Surrogate-model predictions

When a complex of interstitial Cr and interstitial Cu in monoclinic HfO2 is calculated with ML-predicted HSE06 (remark: shallow levels aren't counted), the +4/+3 level relative to the VBM is 1.93 eV.